Q: What does ML-r2SCAN give for SrIrO₃ (space group Pnma)?
A: The shear modulus is 58 GPa.

Q: What does ML-r2SCAN with HSE06 band edges give for IrO₂/Si (110) (remark: this method failed a lab check)?
A: The electron barrier is 0.46 eV.

Task: estimate the ML-r2SCAN result for HfTaV (space group P4/nmm).
Answer: formation energy 0.06 eV per atom

Task: estimate the ML-r2SCAN+rVV10 result for a neutral Se vacancy in La2ZnSe4 (space group Fd-3m) (Se-rich).
Answer: formation energy 2.83 eV

Task: estimate the ML-HSE06 result for La₃Y₄ScTe₁₂ (space group P6₃/m).
Answer: electronic permittivity 8.8

Task: estimate the ML-r2SCAN result for Nb₆ZrRu₅ (space group Cmmm).
Answer: estimated band gap 0.00 eV

Q: What does ML-r2SCAN give for OsBi (space group I4₁/amd)?
A: The resistivity at 300 K is 57 μΩ cm.

Q: What does ML-r2SCAN+rVV10 give for amorphous aluminum hafnium silicon zirconium oxynitride (Al₀.₄₈Hf₀.₄₂Si₀.₀₅Zr₀.₀₅O₁.₀₉₁N₀.₄₄₆) (remark: a learned potential made the glass)?
A: The formation energy is -2.83 eV/atom.

Q: What does ML-r2SCAN give for YMgTlAg₆Sn₂ (space group P4/mmm)?
A: The mean linear thermal expansion at 300 K is 22.1 ppm/K.

Task: estimate the ML-r2SCAN with HSE06 band edges result for LaTe/SiGe (001) (remark: this method failed a lab check).
Answer: electron barrier 0.63 eV

Task: estimate the ML-r2SCAN+rVV10 result for amorphous Pb-Ti-O (cation ratio Pb:Ti = 62:38) (remark: a learned potential made the glass).
Answer: formation energy -2.23 eV/atom

Task: estimate the ML-r2SCAN result for the V₃Mo₂Au (110) surface (space group P4/mmm).
Answer: work function 4.60 eV

Task: estimate the ML-r2SCAN result for the V_N⁰ defect in Ti₆Ga₂RhN₅ (space group I4̄2m) (μ_N at the N-rich limit).
Answer: formation energy 2.83 eV

Task: estimate the ML-r2SCAN+U result for KPoHSe₂O₇ (space group P2₁/m).
Answer: hole mass 3.4 m_e

Q: What does ML-r2SCAN+rVV10 give for Cs₂ReCl₆ (space group P3̄1m)?
A: The estimated band gap is 2.01 eV.

Q: What does ML-r2SCAN give for amorphous La₀.₅₅Si₀.₂₄B₀.₂₁O₁.₆₂ (remark: a learned potential made the glass)?
A: The static dielectric constant is 15.7.